These calculated values have been blurred a little, so none is exact

At the approximate HSE06 level, a S–vacancy defect pair ($\mathrm{S_{O}}$–$\mathrm{V_{O}}$) in monoclinic hafnium dioxide (remark: a level of S_O–v_O may be missing) shows a transition level above valence band (+4/+2) of 1.82 eV.
According to approximate HSE06, Y on Al's site next to a vacancy of O in α-Al2O3 [R-3c] has a transition level above valence band (+1/0) of 4.63 eV.